As3Be2Ge2P (C2) was studied in ML-r2SCAN, where its static dielectric constant equals 11.9.
Within ML-r2SCAN, a dilute Fe impurity in fcc Sn is found to have a heat of solution from its element of 1.48 eV.